Estimates, from a fitted model

Columns: ML-estimated ionization potential [eV]; ML-estimated temperature of fusion [K]
SnH5CO3N2: 7.20 554
ZrS0.9Se1.1: 6.48 1555
Cs2Na3Li2Nb3F22: 9.91 755
Cu3Zn0.989N0.96O0.04 [Pm-3m]: 4.99 1149
RbK2P: 1.94 878
Ti0.95Zr0.05O2: 8.13 1984
NdCd3As3: 4.71 1267
InPb2I7: 6.46 614
CH5P2SnF3: 7.19 409
NiAs0.25O0.75S3: 6.36 830
GeTe0.98S0.02: 4.84 878
Zn0.7Sn1.3N2: 5.66 1435
BaCu0.96Ag0.04SeF: 4.37 1365
Rb3Sb2Cl9: 6.36 813
SnH5MgCl3N2: 6.47 580
AlS (aluminum monosulfide): 6.61 1374